ML-r2SCAN+rVV10 with HSE06 band edges predicts that the point defect Siᵢ in ordered CdSe₀.₅S₀.₅ (space group P2₁3) (in the growth that favours it most) (remark: further charges may be stable) has a formation energy with the Fermi level at midgap of 1.96 eV.
ML-r2SCAN+rVV10 predicts that a film of Co₂Al₉(001) on MoSe₂(0001) (remark: this method failed a lab check) has a work of separation of 0.71 J m⁻².
ML-r2SCAN predicts that a Sc₃CoC₄/In₂AsP(110) Schottky contact has a γ_int of -0.15 J m⁻².
ML-r2SCAN+rVV10 predicts that monolayer α-In2Se3 (tetrahedral In down) on NbSe2 has an energy per unit area to separate the interface into unrelaxed slabs of 0.24 J m⁻².
ML-r2SCAN with HSE06 band edges gives the point defect Er_Ca in Cs₂Ca₃Cu₂O₅ (space group P2₁/c) (remark: further charges may be stable; 4f levels left out) an ε(0/+) − Ev of 3.00 eV.
ML-r2SCAN+rVV10 gives a film of BP(110) on CaS(100) (remark: this method failed a lab check) a work of separation of 0.38 J m⁻².
ML-r2SCAN+rVV10 predicts that RbGe2Sb3As2O17 (space group P21) has a shear modulus of 63 GPa.
ML-HSE06 gives a-Si₀.₈₃Sr₀.₁Y₀.₀₇O₁.₅₄₈N₀.₂₁₁ (remark: a learned potential made the glass) a predicted bandgap with tail states of 4.86 eV.
ML-r2SCAN predicts that Zn₃TiO₅ (space group Pmn2₁) has a heat of formation of -2.17 eV atom⁻¹.
ML-r2SCAN predicts that the point defect Cl_O in stannic oxide (space group P4₂/mnm) (remark: further charges may be stable) has an acceptor ionization energy (−/0) of 3.28 eV.
ML-r2SCAN+rVV10 gives a neutral Te vacancy in Hg3ZnTe4 (space group P-43m) (Te-rich) an E_f of 1.64 eV.
ML-r2SCAN predicts that the (111) surface of CaAgGe (space group Imm2) has a surface energy per unit area of 0.86 J m⁻².
ML-r2SCAN gives a (121) slab of Li₅ZnN₄ (space group P4/m) a surface energy per unit area of 0.65 J m⁻².
ML-r2SCAN+rVV10 with HSE06 band edges gives Fe₃Si(110)/cubic GaN(110) (remark: this method failed a lab check) a Schottky barrier height for electrons of 0.80 eV.
ML-r2SCAN+U predicts that RhTi₇Si₈O₂₈ (space group C2) has a hole effective mass of 24.6 m0.
ML-r2SCAN gives Ba₃In₂O₅F₂ (space group I4/mmm) (at 300 K) a phonon thermal conductivity of the isotopically pure crystal of 1.76 W/(m K).